All results below come from a machine-learned surrogate that estimates what the named method would give; none is a calculation or measurement. Some random noise has been added.

Next is Al at an interstitial site and substitutional Cu on the Ga site side by side in zinc-blende GaSb, where ML-predicted HSE06 puts the defect binding energy (pair and separate parts all uncharged, positive means bound) at about 2.0 eV.
At the ML-predicted HSE06 level, the neutral-state binding energy for the nearest-neighbour configuration of substitutional N on the O site and substitutional Zr on the Ge site in rutile GeO2 is -0.21 eV.
With the ML-predicted HSE06 functional, the binding energy (energy released when two neutral defects form a neutral pair) for a pair of adjacent defects in wurtzite GaN comprising P occupying one Ga site and one Ti atom in an interstitial position works out to 0.9 eV.
Our ML-predicted HSE06 estimate of the binding energy for a single C atom replacing Hf directly beside an extra Zr atom between lattice sites in hafnon, HfSiO4 (remark: all defects neutral) is 7.51 eV.
Using ML-predicted HSE06, we find that the complex binding energy (sum of the two neutral formation energies minus that of the neutral pair) for an interstitial Hf atom with interstitial Mo as its nearest neighbour in hafnon, HfSiO4 is 2.2 eV.
In the ML-predicted HSE06 description of Sc substituting for Al next to Ni at an interstitial site in wurtzite AlN, the pairing energy (isolated neutral defects minus neutral pair, positive if bound) is 0.65 eV.
Applied to an interstitial Pt atom next to one C atom in an interstitial position in bixbyite In2O3, ML-predicted HSE06 gives the pair binding energy (neutral charge states, negative if unbound) as 3.09 eV.
The pair dissociation energy (energy needed to split the neutral pair into isolated neutral defects) for Si on the W sublattice paired with one Sb atom in place of a host W atom at nearest-neighbour distance in WS2 (P63/mmc), according to ML-predicted HSE06, is 0.25 eV.
The value we adopt for the ML-predicted HSE06 neutral binding energy (referenced to the two isolated neutral defects, positive if pairing is favoured) of the Pd interstitial and one Al atom in place of a host In atom in adjacent positions in the bixbyite In2O3 lattice is 0.7 eV.
Based on ML-predicted HSE06, the complex binding energy (sum of the two neutral formation energies minus that of the neutral pair) for a complex of F occupying one Mo site and one F atom in place of a host Mo atom at nearest-neighbour separation in monolayer MoTe2 is estimated at 1.4 eV.
